According to ML-r2SCAN with HSE06 band edges, the Lu_{Ca} defect in tetragonal CaWO4 (remark: further charges may be stable) has a transition level above valence band (+1/0) of 4.63 eV.